Estimated by a model fitted to DFT

Crystal & Symmetry & Case & Method & Remark & Result \\
\hline
monoclinic HfO2 & P21/c & Ta on Hf's site next to Ti on Hf's site & surrogate HSE06 & - & pair binding energy at total charge 0 0.34 eV \\
alpha-Al2O3 & R-3c & nearest-neighbour pair of the Y-on-Al substitution and Hf substituting for Al & surrogate HSE06 & shallow levels aren't counted & transition level above valence band (+1/0) 6.46 eV \\
wurtzite AlN & - & Ca_Al-Mo_Al complex & surrogate HSE06 & shallow levels aren't counted & charge transition level (-1/-2) below the conduction band minimum 0.45 eV \\
zinc-blende GaP & F-43m & substitutional C on the Ga sublattice next to Ca replacing a Ga atom & surrogate HSE06 & - & binding energy associated with C_Ga(+1) + Ca_Ga(-1) → C_Ga–Ca_Ga(0) 0.89 eV \\